These calculated values have been blurred a little, so none is exact.

The approximate HSE06 hybrid DFT energy of an interstitial at the interface relative to the main interface site for Cu as an interstitial at the interface of Si0.75Ge0.25 on Si(001) (1.69×10¹⁴ per cm²) (remark: the alloy is an ordered stand-in) is about 0.05 eV.
Evaluating the conduction-band edge of In0.1875Ga0.8125As above that of Al0.5Ga0.5As0.8125Sb0.1875 for the Al0.5Ga0.5As0.8125Sb0.1875/InxGa1−xAs (x = 0.1875) interface, (110) orientation, at the in-plane lattice constant of GaAs with approximate HSE06+SOC gives about -0.42 eV.
Our approximate r2SCAN meta-GGA estimate of the solute-vacancy binding energy (positive = attractive) for V_W-mediated Zn_W diffusion in bcc tungsten (Im-3m, #229) is about 0.29 eV.
Within the approximate r2SCAN meta-GGA approximation, the average segregation energy per defect for a (10-11) grain boundary in Ru with its roomy atom taken out and its tight atom taken out takes the value -2.88 eV.
Property: highest solute-jump saddle-point energy Esp; system: V_Ge-mediated Ga_Ge diffusion in diamond-cubic germanium (Fd-3m, #227, doubly negative, unpaired electrons: 1) (remark: The final single points moved r2SCAN's barrier by -0.14 eV, so it depends on the k-points, or on which electronic state a run finds; At the lowest form or the saddle a carrier is only weakly bound, and spreads over much of the supercell; The program warned of excitonic_instability at the lowest form or on the highest hop, so an electronic state may not be the lowest); approximate r2SCAN meta-GGA value: 0.11 eV.
The approximate r2SCAN+rVV10 with HSE06 band edges functional places the conduction-band edge of Na3P above that of CdF2 for P63/mmc Na3P(10-10) on Fm-3m CdF2(111) at about 1.32 eV.
Checked the approximate r2SCAN meta-GGA energy to transfer the dopant from the Si0.5Ge0.5 interior to the interface for Tl replacing Ge or Si at the interface between Si0.5Ge0.5 and the Si(110) substrate (0.6×10¹⁴/cm²) (remark: the alloy is an ordered stand-in) and got 0.0 eV.
Our approximate HSE06 hybrid DFT estimate of the pair binding energy for neutral pair from neutral constituents (positive means attraction) for the H–Ta complex (H_i–Ta_Sn) in rutile tin dioxide (P42/mnm, #136) is about -0.16 eV.
We report the approximate HSE06 hybrid DFT donor ionization energy (+/0) for the O–O complex (O_i–O_i) in monoclinic zirconia (P21/c, #14) (remark: O_i–O_i(0) is lower with its parts further apart) as about 3.84 eV.
In the approximate HSE06 hybrid DFT description of B on Si's site next to C on Si's site in α-quartz SiO2 (P3221), the pair binding energy for neutral pair from neutral constituents (positive means attraction) is 0.90 eV.
Result for a vacancy of Te next to a vacancy of Te in ZnTe (F-43m) (remark: v_Te–v_Te can rearrange into a lower defect), approximate HSE06 hybrid DFT level, trap depth Ec − Et (2+/0): about 0.7 eV.
In the approximate HSE06 hybrid DFT description of the Y–Si complex (Y_Ge–Si_Ge) in hexagonal germanium dioxide (remark: Si_Ge–Y_Ge can rearrange into a lower defect; Y_Ge can rearrange into a lower defect), the pair binding energy for neutral pair from neutral constituents (positive means attraction) is -0.06 eV.
With approximate r2SCAN meta-GGA, the energy to transfer the dopant from the Si0.5Ge0.5 interior to the interface for C_Ge or C_Si at the Si0.5Ge0.5/Ge(001) heterointerface (0.78×10¹⁴/cm²) (remark: the alloy is an ordered stand-in) is about 0.01 eV.
The predicted E(P site, 2nd InP atomic layer) − E(main interface site) for As- or P-site Se at the In0.5Ga0.5As-on-InP(001) interface (1.43×10¹⁴/cm²), using approximate r2SCAN meta-GGA, is about 0.0 eV.
The approximate HSE06 hybrid DFT number for the migration barrier along [0 1 0] of Ga migration by the interstitial mechanism in YF3 (Pnma, orthorhombic, charge +3) is 1.4 eV.
Approximate PBE0 puts the pair binding energy for (H_i–H_i)^0 from H_i^- + H_i^+ (positive means attraction) for the H–H complex (H_i–H_i) in α-quartz germanium dioxide (P3121, #152) (remark: the host may rearrange around H_i(-1)) at about 1.71 eV.
For the conduction-band edge of β-AlIn0.5Ga0.5O3 above that of β-Ga2O3 of the β-Ga2O3/β-AlInxGa1−xO3 (x = 0.5) interface, (−201) orientation, at the in-plane lattice constant of β-Ga2O3, approximate dielectric-dependent hybrid+SOC yields 0.30 eV.
The approximate r2SCAN meta-GGA data give the diffusional activation energy for V_Ni-mediated Mn_Ni diffusion in fcc nickel (Fm-3m, #225) as 2.8 eV.
